Machine-learning estimates, not calculations

[ML-HSE06] β-Ga2O3, complex of carbon on the gallium site and calcium replacing a gallium atom: energy lowering upon pairing, C_Ga(+1) + Ca_Ga(-1) → C_Ga–Ca_Ga(0) = 1.01 eV
[surrogate HSE06] 4H-SiC [P63mc], first-neighbour pair formed by Mg at a site normally held by Si and the Si_C substitutional defect: equilibrium binding energy at mid-gap = 0.3 eV